Properties predicted by machine learning for known or invented materials:

With ML-r²SCAN+rVV10, we obtain for C<sub>12</sub>H<sub>13</sub>FO<sub>4</sub> in P2<sub>1</sub> an electron effective mass m* of 7.8 m0.
Calculations on Ta(100) on a PbSe(110) substrate with ML-r²SCAN+rVV10 (remark: this method failed a lab check) yield a work of separation per unit area of 2.45 J m-2.